ML-RPBE gives the (111) surface plane of cubic HfAs3 (Pm-3m, No. 221) a RPBE-calculated oxygen adsorption energy ΔE_O* of -0.17 eV.
ML-RPBE gives the (100) surface plane of tetragonal CdMgGe2As4 (I-4, No. 82) a RPBE-calculated oxygen adsorption energy ΔE_O* of -0.13 eV.
ML-RPBE gives the (110) surface of Co4ZnGa3 (Im-3m) a RPBE-calculated oxygen adsorption energy ΔE_O* of 0.09 eV.
an ML model of the study of adsorption in HSE06 (starting from r²SCAN's structures) gives the (10-14) surface plane of rhombohedral WVC2 (R-3m, No. 166) a HSE06 ΔE_ads(N) of 0.03 eV.
ML-RPBE gives the (01-12) surface plane of SnMo6Se8 Chevrel phase a RPBE-calculated hydrogen adsorption energy ΔE_H* of 0.30 eV.
ML-r²SCAN predicts that the (20-1) surface of FeCo7As8 (Pm) has an adsorption energy E_ads of N at the r2SCAN level of 0.74 eV.
ML-r²SCAN predicts that the (110) surface plane of tetragonal CoRh5Ga4 (P4/mmm, No. 123) has an adsorption energy E_ads of H at the r2SCAN level of -0.58 eV.
ML-r²SCAN gives the (100) surface of Cs2AsS3 (P21/c) a r2SCAN-calculated adsorption energy E_ads for OH of 0.88 eV.